K7Cd2Cu4P19 (P21/c) / ML-HSE06 hybrid DFT / predicted least direct gap with spin-orbit coupling: 2.18 eV
Cs₄PoS₄ (P1̄) / ML-r2SCAN+rVV10 / predicted least direct gap with spin-orbit coupling: 1.79 eV